YAs2HO7 in #14 by ML-r2SCANh (remark: without LO-TO splitting) → highest zone-center phonon frequency 3136 cm⁻¹
amorphous Hf25.9La4.8Te3.4O65.9 by ML-r2SCAN+rVV10 (remark: a learned potential made the glass) → Young's modulus 120 GPa